Output of a DFT surrogate (not simulated directly)

ML-DD-r2SCANH with spin-orbit coupling gives Ca₁₂Bi₇Sn₁₂CoO₄₈ [R-3] an estimated Eg of 4.20 eV.
ML-HSE06 predicts that Na₂Si₂O₅ [I4/m] has an estimated Eg of 6.04 eV.